Properties predicted by machine learning for possibly hypothetical materials (not calculations):

With ML-DD-RSH-CAM, we obtain for a W_P center in orthorhombic P2S5 [P212121] (remark: further charges may be stable) a (+/0) CTL above the VBM of 1.55 eV.
With ML-r²SCAN with HSE06 band edges, we obtain for a Nb_Hf center in cubic HfV2O7 [Pa-3] (remark: further charges may be stable) a (+/0) CTL above the VBM of 3.35 eV.
With ML-r²SCAN with HSE06 band edges, we obtain for a Tb_Ca center in tetragonal Ba2CaWO6 [I4/m] (remark: further charges may be stable; 4f levels left out) a (+/0) CTL above the VBM of 4.01 eV.
Calculations on a Nb_Zr center in monoclinic ZrO2 [P21/c] with ML-r²SCAN with HSE06 band edges (remark: further charges may be stable) yield a (+/0) CTL above the VBM of 3.73 eV.
With ML-HSE06, we obtain for an In_i center in orthorhombic In2CrPuO8 [Cmmm] (remark: further charges may be stable) a (+/0) CTL above the VBM of 1.66 eV.
With ML-r²SCAN+rVV10 with HSE06 band edges, we obtain for an O_i center in orthorhombic Hg2GeO4 [Fddd] (remark: further charges may be stable) a (+/0) CTL above the VBM of 0.88 eV.
With ML-r²SCAN with HSE06 band edges, we obtain for a F_O center in orthorhombic Sr4RhTaO8 [Cmmm] (remark: further charges may be stable) a (+/0) CTL above the VBM of 2.29 eV.
With ML-r²SCAN with HSE06 band edges, we obtain for a vanadium-on-Co substitution in orthorhombic La3CoO6 [Pmc21] (remark: further charges may be stable) a (+/0) CTL above the VBM of 2.55 eV.
Calculations on a Mn_Sc center in monoclinic ordered Sc0.25Ga0.75N [Cm] with ML-HSE06 (remark: further charges may be stable) yield a (+/0) CTL above the VBM of 1.27 eV.
With ML-r²SCAN+rVV10 with HSE06 band edges, we obtain for an O_Bi center in tetragonal BiF5 [I4/m] (remark: further charges may be stable) a (+/0) CTL above the VBM of 1.66 eV.
With ML-r²SCAN+rVV10 with HSE06 band edges, we obtain for a Br_Se center in cubic BaSe [Fm-3m] (remark: further charges may be stable) a (+/0) CTL above the VBM of 2.76 eV.
With ML-HSE06, we obtain for interstitial Te in Mn2TeSe [P3m1] (remark: further charges may be stable) a (+/0) CTL above the VBM of 0.35 eV.
With ML-r²SCAN with HSE06 band edges, we obtain for Sb on Ge's site in Li2GeO3 [Cmc21] (remark: further charges may be stable) a (+/0) CTL above the VBM of 3.32 eV.
Calculations on a Zr_Nd center in β-RbNdMo2O8 with ML-HSE06 (remark: further charges may be stable; 4f levels left out) yield a (+/0) CTL above the VBM of 4.28 eV.
With ML-HSE06, we obtain for a F_Se center in cubic ZnSe [F-43m] (remark: further charges may be stable) a (+/0) CTL above the VBM of 2.12 eV.
With ML-r²SCAN with HSE06 band edges, we obtain for a Cl_S center in trigonal SrMg2S3 [P-3m1] (remark: further charges may be stable) a (+/0) CTL above the VBM of 3.51 eV.
Calculations on interstitial La in La3Ag3As4 [I-43d] with ML-HSE06 (remark: further charges may be stable) yield a (+/0) CTL above the VBM of 1.03 eV.
With ML-r²SCAN with HSE06 band edges, we obtain for a Dy_Cd center in tetragonal ordered Mg0.5Cd0.5SiP2 [I-4] (remark: further charges may be stable; 4f levels left out) a (+/0) CTL above the VBM of 2.02 eV.
With ML-HSE06, we obtain for Br on Se's site in Zr3Sn2Se8 [C2/m] (remark: further charges may be stable) a (+/0) CTL above the VBM of 0.88 eV.
Calculations on O vacancy in Sr3CdO4 [Cmmm] with ML-DD-RSH-CAM (remark: further charges may be stable) yield a (+/0) CTL above the VBM of 3.80 eV.
Calculations on a V_O center in monoclinic AlNbO4 [C2/m] with ML-HSE06 (remark: further charges may be stable) yield a (+/0) CTL above the VBM of 4.23 eV.
With ML-HSE06, we obtain for F vacancy in In2Ga2Au3S3F15 [C2/c] (remark: further charges may be stable) a (+/0) CTL above the VBM of 1.98 eV.
Calculations on a V_As center in cubic ordered In0.75Al0.25As [P-43m] with ML-r²SCAN with HSE06 band edges (remark: further charges may be stable) yield a (+/0) CTL above the VBM of 0.84 eV.
With ML-HSE06, we obtain for a Mg_Li center in trigonal ordered LiGa0.5Al0.5O2 [P-3m1] (remark: further charges may be stable) a (+/0) CTL above the VBM of 6.16 eV.